The following values are all machine-learning estimates of the named functional's results, rather than calculations or measurements. Some random noise has been added.

ML-predicted HSE06 binding energy (positive if they attract) (between neutral defects) for Li on Ce's site next to interstitial B in ceria (CeO2) (Fm-3m): about 5.39 eV.
ML-predicted HSE06 puts the pair binding energy (neutral charge states, negative if unbound) for a vacancy left by a missing Se atom and a single Ge atom replacing W in adjacent positions in the single-layer WSe2 lattice at 1.3 eV.
The short answer is that the ML-predicted HSE06 pairing energy (isolated neutral defects minus neutral pair, positive if bound) for single-layer MoSe2 containing Ge on the Mo sublattice and the Si-on-Se substitution as nearest neighbours is 1.2 eV.
The value we adopt for the ML-predicted HSE06 pair binding energy (> 0 is attractive) for neutral defects of a defect pair of sulfur in an interstitial position and a bromine atom occupying an oxygen lattice site in wurtzite ZnO is 0.8 eV.
The ML-predicted HSE06 prediction for the binding energy (positive if they attract) (between neutral defects) of platinum incorporated on the tungsten sublattice complexed with arsenic incorporated on the selenium sublattice in 2H-WSe₂ is about 0.52 eV.
Here the binding energy (positive if they attract) (between neutral defects) for Pt substituting for Al complexed with vanadium substituting for Al in alpha-aluminium oxide is given by ML-predicted HSE06 as about 0.4 eV.
For a system consisting of S on As's site next to interstitial F in CuAu-I ordered InGaAs2 (P-4m2, an ordered alloy), the ML-predicted HSE06 association energy for neutral pair from neutral constituents (positive = bound) is 1.2 eV.
The value we adopt for the ML-predicted HSE06 pair binding energy (neutral pair from neutral constituents, positive if bound) of a silver interstitial defect complexed with a hydrogen interstitial defect in α-quartz GeO2 (P3_121) is 1.3 eV.
ML-predicted HSE06 | the (V_La + Li_i) complex in rhombohedral LaAlO3 (R-3c) | pair binding energy (neutral defects, energy released on pairing) | about 6.3 eV
Entry for chlorine substituting for nitrogen paired with the titanium interstitial in c-boron nitride: ML-predicted HSE06 binding energy (positive if they attract) (between neutral defects) = about 1.02 eV.
For the E_bind for neutral defects (energy released on pairing) of a vacancy of O next to Sn on Sc's site in cubic Sc2O3 (Ia-3), ML-predicted HSE06 yields about 1.0 eV.
